# ML estimates for possibly hypothetical materials

At the ML-r2SCAN+rVV10 level, WMoSe2S2 (Pm) shows a bulk modulus K of 55 GPa. At the ML-r2SCAN+rVV10 with HSE06 band edges level, a hydrogen-site vacancy (VH) in C9H5N3 (P21/c) (remark: further charges may be stable) shows a trap level Et − Ev (+1/0) of 1.25 eV. At the ML-r2SCAN+rVV10 level, Fm-3m TiN(100) on Cmcm YGe(001) (remark: this method failed a lab check) shows a W_sep of 1.25 J/m^2. According to ML-DFT (r2SCAN), the YIr/CdS(0001) interface has an interface energy of -1.09 J/m^2. According to ML-r2SCAN+rVV10 with HSE06 band edges, TiAl3(112) [I4/mmm] on a BeO(11-20) [P63mc] substrate (remark: this method failed a lab check) has an n-type Schottky barrier of 4.65 eV. According to ML-r2SCANh, TaNi10AuS2O12 (Cm) has a high-frequency dielectric constant of 5.74. According to ML-r2SCAN+rVV10, Cu(111) deposited on anti-CdI2-structured Ta2C(0001) (remark: this method failed a lab check) has a W_sep of 4.43 J/m^2. According to ML-r2SCAN+U+rVV10, the (0001) surface of CuCaF6 (R-3) has a surface energy γ of 0.41 J/m^2. According to ML-DFT (r2SCAN), Ba3MgGa28Bi2As6 (I4/mmm) has a bulk modulus K of 53 GPa. According to ML-r2SCAN+rVV10 with HSE06 band edges, the MgWO4(010) [P2/c]/TcP3(100) [Pnma] interface has a VBM of the film relative to the substrate of -2.83 eV. At the ML-DFT (r2SCAN) level, the lutetium tin oxide Lu2Sn4O7 (P21) (temperature: 300) shows a r2SCAN-BTE orientationally averaged lattice thermal conductivity at 300 K in the isotopically pure limit of 2.69 W m-1 K-1. At the ML-DFT (r2SCAN) level, a neutral chromium-site vacancy (VCr) in sodium indium chromium selenide NaInCr4Se8 (F-43m) (Cr-rich) shows a defect formation enthalpy ΔHf of 3.69 eV. According to ML-HSE06 with spin–orbit coupling, the InP–In0.75Ga0.25As0.6875P0.3125 heterointerface, pseudomorphic on InP(001) (remark: this method failed a lab check) has a VBM of the first layer relative to the second layer of -0.35 eV. According to ML-DFT (r2SCAN), the palladium aluminum oxide PdAlO4 (I41md) has an intraband plasma frequency of 1.38 eV. According to ML-DFT (r2SCAN), a neutral Se vacancy in Ba8Bi3ScSe2 (P1) (Se-rich) has a defect formation enthalpy ΔHf of 4.81 eV. According to ML-DFT (r2SCAN), a (210)-oriented surface of pyrochlore-type indium pyrosilicate has an ionization potential (IP) of 6.52 eV. According to ML-r2SCAN+D3, Si12Sb10Se78 glass (remark: a learned potential made the glass) has a predicted bandgap without tail states of 1.54 eV. At the ML-r2SCAN with HSE06 band edges level, carbon replacing sulfur (CS) in mercury gallium sulfide (HgGa2S4) (Fddd) (in the growth that favours it most) (remark: further charges may be stable) shows a ΔHf (EF = E_VBM + Eg/2) of 4.26 eV. According to ML-r2SCAN+rVV10 with HSE06 band edges, the NiO(100) [Fm-3m]/NdAlO3(11-20) [R-3c] interface (remark: 4f levels left out) has a VBM of the film relative to the substrate of 1.63 eV. According to ML-r2SCAN+D4, CaAg2S2 (P63/m) has a r2SCAN-BTE orientationally averaged lattice thermal conductivity at 300 K in the isotopically pure limit of 0.68 W m-1 K-1. According to ML-DFT (r2SCAN), NaZr2Ni2BiSb2 (R-3m) has a bulk modulus K of 75 GPa. At the ML-r2SCAN on a learned potential's paths level, migration of the carbon vacancy in trinickel carbide (Ni3C) (P6322) (path: the easiest) shows a migration energy ΔEm of 1.35 eV. At the ML-r2SCAN+rVV10 level, Pt2GaSe5F (P-3m1) shows a hole effective mass of 0.93 m_e. According to ML-DFT (r2SCAN), CaSi2O5 (P-1) has an ε∞ (r2SCAN) of 3.04.